ML estimates for real and hypothetical materials.

an ML model of a dielectric-dependent hybrid with spin–orbit coupling run on β-Al0.25In0.5Ga1.25O3–β-Ga1.75Al0.25O3 heterointerface (substrate: β-Ga2O3(001)) (remark: this method failed a lab check) finished: valence-band edge of β-Al0.25In0.5Ga1.25O3 above that of β-Al0.25Ga1.75O3 = 0.18 eV
ML-HSE06 with spin-orbit coupling run on Ba3 Ge1 O12 Sn3 Te2 in P-4, no. 81 finished: predicted band-gap energy = 2.43 eV
ML-hybrid DFT (HSE06) run on Ba2InSbO6 in Fm-3m, N on O's site (remark: further charges may be stable) finished: (0/−) thermodynamic transition level above the valence band edge = 2.29 eV
ML-PBEsol with spin–orbit coupling run on SrCa3Mg3 in Cmmm finished: bulk resistivity at room temperature = 26.0 μΩ cm
ML-DFT-PBEsol run on In3 O2 in P6_3/mmc, no. 194 finished: E_form = -1.04 eV per atom
ML-DFT (r2SCAN) run on amorphous Mo43B52Nb5 (remark: a learned potential made the glass) finished: formation energy per atom = -0.16 eV per atom
ML-DFT (r2SCAN) run on Cr1 Fe14 Mn1 in P4/mmm, no. 123 finished: Drude plasma energy ħΩ_p = 4.09 eV
ML-DFT (r2SCAN) run on Sc solute in Mo at 700 K finished: free energy of solute segregation to grain boundaries = -0.50 eV
ML-DFT (r2SCAN) run on Fe3 Ge1 Sc1(01-15) in R-3m, no. 166 finished: work function Φ = 3.88 eV
ML-DFT (r2SCAN) run on interface between NbB2 and Si(111), with segregated Be finished: interfacial energy = 1.22 J/m²
ML-hybrid DFT (HSE06) run on In1 Li1 Te2 in I-42d, no. 122, vacancy on the Li sublattice (remark: further charges may be stable) finished: (0/−) thermodynamic transition level above the valence band edge = 0.29 eV
ML-r2SCAN+rVV10 run on TaCrAg10Te5 in C2/m finished: modulus of rigidity (G) = 15.2 GPa
ML-r2SCAN+rVV10 run on amorphous NiSiBH (atomic ratio Ni:Si:B:H = 40:36:3:21, density 2.695 g/cm³) (remark: a learned potential made the glass) finished: modulus of elasticity in tension = 178 GPa
ML-DFT (r2SCAN) run on amorphous Zn43W25Si21S11 oxide (remark: a learned potential made the glass) finished: ε_s = 8.3
ML-DFT (r2SCAN) run on Co2 Mo2 P7 V2 in P6_3mc, no. 186 finished: Drude plasma energy ħΩ_p = 2.02 eV
ML-DFT (r2SCAN) run on N2 Pa1 Rb1 in R-3m, no. 166 finished: hole effective mass m_p* = 1.11 m_0
ML-DFT (r2SCAN) run on C4H6O6Zn(111) in P2_1/c, no. 14, from the bulk band edges finished: ionisation energy = 6.79 eV
ML-DFT (r2SCAN) run on Sc in P6/mmm, no. 191, dilute limit of Ir doping finished: enthalpy of solution from the pure element = -1.64 eV
ML-DFT (r2SCAN) run on Ba1 Cs2 F4 in Imm2, no. 44 finished: predicted band-gap energy = 6.10 eV
ML-r2SCAN+rVV10 run on Ti(0001) bonded to BeO(10−10) (remark: this method failed a lab check) finished: work of separation (WoS) = 1.44 J/m²
ML-r2SCAN+rVV10 with HSE06 band edges run on W(110) bonded to La2O3(0001) finished: electron barrier height = 1.45 eV
ML-r2SCAN+rVV10 run on Pt(001) bonded to Co-terminated CoSi(111) (remark: this method failed a lab check) finished: work of separation (WoS) = 4.30 J/m²
ML-DFT (r2SCAN) run on YScPt in C2/m finished: predicted band-gap energy = 0.00 eV
ML-DFT (r2SCAN) run on amorphous SnGeSbSe (atomic ratio Sn:Ge:Sb:Se = 8:8:10:74) (remark: a learned potential made the glass) finished: ε_s = 13.4